Approximate values from a learned model for real and hypothetical materials (not first-principles results).

[ML-r2SCAN+rVV10] B₀.₅₀₇N₀.₄₉₃:H glass (31 at.% H, 2.415 g/cm3) (remark: a learned potential made the glass): per-atom formation energy = -0.59 eV per atom
[ML-r2SCAN+rVV10] C₈H₉NOS (P-1), (100) face: E_vac − E_VBM = 5.16 eV
[ML-r2SCAN+rVV10 with HSE06 band edges] ML WS₂ in contact with NbSe₂ (remark: this method failed a lab check): Schottky barrier height for electrons = 1.75 eV
[ML-r2SCAN meta-GGA] SrZrN₂ (Pmmn), (100) face: surface energy σ = 1.03 J m-2
[ML-r2SCAN with HSE06 band edges] LaSbSiO₆ (P312), zirconium replacing lanthanum (Zr_La) (remark: further charges may be stable): (+1/0) defect level above the top of the valence band = 4.52 eV
[ML-r2SCAN+rVV10] Ge14H24Cl12NiN8Nb6 (Fm-3m): shear modulus = 13.1 GPa
[ML-r2SCAN+rVV10] Rb₃Ga₃Sb₂ (R-3m), (01-15) face, from the bulk band edges: E_vac − E_VBM = 2.95 eV
[an ML model of the study of adsorption in HSE06 (starting from r2SCAN's structures)] Ni5SiP (P4/mmm), (201) surface: HSE06 adsorption energy of CO = -1.96 eV
[ML-r2SCAN meta-GGA] La₆Pd₂₃Te (Fm-3m): incompressibility = 124 GPa
[ML-r2SCAN+rVV10] Zr-Hf-Al-O-N glass (cation ratio Zr:Hf:Al = 50:29:21, N/(N+O) = 0.17) (remark: a learned potential made the glass): gravimetric density = 6.45 g/cc
[ML-r2SCAN+rVV10] Cs₂HgTe (Fm-3m), (111) face: E_vac − E_VBM = 3.33 eV
[ML-r2SCAN meta-GGA] WSi₂N₄ (P2₁/m), (10-1) face: surface energy σ = 1.45 J m-2